A fitted model's guesses (not simulated directly)

We ran ML-r2SCAN with HSE06 band edges on the PdSn3–In2AsP (001) interface (remark: this method failed a lab check) and found that its ΦBn is 0.00 eV.
When the Ti3Pt5–β-Ga2O3 (100) interface is calculated with ML-r2SCAN with HSE06 band edges (remark: this method failed a lab check), the ΦBn is 0.37 eV.
We ran ML-r2SCAN with HSE06 band edges on PtCoO2 on Ge(001) (remark: this method failed a lab check) and found that its ΦBn is 0.41 eV.
When the Gd3Si5–3C-SiC (001) interface is calculated with ML-r2SCAN with HSE06 band edges (remark: this method failed a lab check; 4f levels left out), the ΦBn is 0.28 eV.